Surrogate-model predictions for materials that may not exist (not first-principles results):

With ML-DD-RSH-CAM, we obtain for the Al_Be defect in Ra3Be3ZnCdTe8 in P2_1 (remark: further charges may be stable) a transition level below conduction band (+1/0) of 0.40 eV. Calculations on the Va_P defect in Zn3Ga2P4 in C2/c with ML-r2SCAN with HSE06 band edges (remark: further charges may be stable) yield a transition level below conduction band (+1/0) of 0.97 eV. With ML-r2SCAN with HSE06 band edges, we obtain for the Va_As defect in BeZnGe2As4 in I-4 (remark: further charges may be stable) a transition level below conduction band (+1/0) of 1.14 eV. Calculations on the Va_Cd defect in Sr4Cd2SiPd2O12 in Cmc2_1 with ML-HSE06 (remark: further charges may be stable) yield a transition level below conduction band (+1/0) of 1.89 eV. Calculations on Tm on Au's site in ScAu3C3 in P63/mmc with ML-DD-RSH-CAM (remark: further charges may be stable; 4f levels left out) yield a transition level below conduction band (+1/0) of 0.28 eV. With ML-r2SCAN with HSE06 band edges, we obtain for interstitial H in SrCu2GeS4 in P3221 (remark: further charges may be stable) a transition level below conduction band (+1/0) of 1.51 eV. Calculations on the Mg_Zn defect in MgZnV4O10 in Amm2 with ML-DD-RSH-CAM (remark: further charges may be stable) yield a transition level below conduction band (+1/0) of 3.44 eV. With ML-r2SCAN with HSE06 band edges, we obtain for the Al_Mg defect in MgSn2O5 in Cmcm (remark: further charges may be stable) a transition level below conduction band (+1/0) of 0.02 eV. Calculations on the Bi_Si defect in Ag10Si4O13 in P-1 with ML-r2SCAN with HSE06 band edges (remark: further charges may be stable) yield a transition level below conduction band (+1/0) of 0.88 eV. Calculations on Zn on N's site in AlN in P63mc with ML-r2SCAN with HSE06 band edges (remark: further charges may be stable) yield a transition level below conduction band (+1/0) of 1.85 eV. Calculations on the F_O defect in LuVO4 (lutetium orthovanadate) in I4_1/a with ML-r2SCAN with HSE06 band edges (remark: further charges may be stable) yield a transition level below conduction band (+1/0) of 1.65 eV. With ML-HSE06, we obtain for the Se_Mg defect in MgCd2Se2S in Cmc2_1 (remark: further charges may be stable) a transition level below conduction band (+1/0) of 1.69 eV. Calculations on the Al_Be defect in chalcopyrite BeGeAs2 with ML-HSE06 (remark: further charges may be stable) yield a transition level below conduction band (+1/0) of 0.02 eV. With ML-DD-RSH-CAM, we obtain for the N_I defect in CuC3NH4I in P-1 (remark: further charges may be stable) a transition level below conduction band (+1/0) of 2.62 eV. With ML-r2SCAN with HSE06 band edges, we obtain for the O_i defect in LiNb3O8 (lithium triniobate) in C2/c (remark: further charges may be stable) a transition level below conduction band (+1/0) of 2.53 eV. Calculations on interstitial O in Ti4Sn3GeO16 in Cmmm with ML-r2SCAN with HSE06 band edges (remark: further charges may be stable) yield a transition level below conduction band (+1/0) of 2.52 eV.